Estimated by a model fitted to DFT

Crystal  Symmetry  System  Theory  Remark  Result
Si (silicon)  -  nearest-neighbor Be_i–Cl_i pair  ML-predicted HSE06 hybrid DFT  -  binding energy for Fermi level at the conduction band minimum (positive = bound) 1.14 eV
cubic yttria  Ia-3  nearest-neighbor P_O–Zr_Y pair  ML-predicted HSE06 hybrid DFT  -  binding energy for Fermi level in the middle of the gap (positive = bound) 0.87 eV
cubic C (carbon)  Fd-3m  nearest-neighbor Al_C–Fe_i pair  ML-HSE06 hybrid DFT  -  binding energy for neutral defects (positive = bound) 4.58 eV
monoclinic zirconium dioxide  -  nearest-neighbor In_Zr–Nb_Zr pair  ML-HSE06 hybrid DFT  shallow levels aren't counted  (+/0) donor level above the valence band 0.41 eV
A-lanthana  -  nearest-neighbor B_La–Zn_La pair  surrogate HSE06 hybrid DFT  -  binding energy for B_La^{0} + Zn_La^{-} ⇌ (B_La-Zn_La)^{-} (positive = bound) 0.44 eV
bulk 2H-molybdenum disulphide  P63/mmc  barium diffusing interstitially, +2 charge state  ML-HSE06 hybrid DFT  -  migration barrier 1.39 eV
rhombohedral perovskite LAO  -  nearest-neighbor V_Al–V_Al pair  ML-predicted HSE06 hybrid DFT  -  binding energy for neutral defects (positive = bound) 1.1 eV
α-quartz silicon dioxide  -  nearest-neighbor O_Si–Na_i pair  estimated HSE06 hybrid DFT  -  binding energy for O_Si^{2-} + Na_i^{+} ⇌ (O_Si-Na_i)^{-} (positive = bound) 4.07 eV